| Formula | Space group | Functional | Remark | Result |
|---|---|---|---|---|
| IrLa4NS2 | R-3m | ML-r²SCAN+rVV10 | - | intensity reflection coefficient at 550 nm 29.7 % |
| ZrCo4Pt | F-43m | ML-r²SCAN | - | normalized volume derivative of the magnetic moment, (V/M)(dM/dV) 0.69 |
| LuOSe | P-3m1 | ML-r²SCAN shifted to the HSE06 gap | - | ideal solar conversion efficiency of a 0.5 micron thick PV cell without phonon-assisted absorption 10.3 % |
| Pd2IrLa3 | C2/m | ML-r²SCAN | - | interband part of Im ε(ω) at a photon energy of 1.25 eV 18.3 |
| CoAl(110) deposited on orthorhombic perovskite-structured CaZrO3(001) | - | ML-r²SCAN+rVV10 | this method failed a lab check | Young's contact angle 117 ° |
| IrY | Cmcm | ML-r²SCAN | - | largest principal plasma frequency 2.40 eV |
| ZnLaMnTaO6 | Pc | ML-r²SCAN+U | - | highest Γ-point LO phonon wavenumber 750 cm^-1 |
| In7PdSr2 | P-4m2 | ML-r²SCAN | - | localized surface plasmon resonance quality factor −ε1/ε2 at 633 nm 0.22 |
| TeCaPd2P2 | P-3m1 | ML-r²SCAN | - | interband part of Im ε(ω) at a photon energy of 5 eV 6.61 |
| Ru3Mg2Ge | P-3m1 | ML-r²SCAN | - | ωp,min 5.05 eV |
| Ir6InHf | P4/mmm | ML-r²SCAN | - | intensity reflection coefficient at 550 nm 59.9 % |
| Cu4Ho4Rb2S9 | C2/m | ML-r²SCAN | - | phonon band center 167 cm^-1 |